Estimated by a model fitted to DFT

surrogate r2SCAN+rVV10 gives cubic V3Ge(111) deposited on orthorhombic Ti3B4(001) a separation work of 4.3 J m⁻².
surrogate r2SCAN+rVV10 predicts that CuPd(110) on Y2SiO5(−111) (X2 oxyorthosilicate structure) (remark: this method failed a lab check: a work of adhesion's change between two substrates) has an ideal work of separation (W_sep) of 1.1 J m⁻².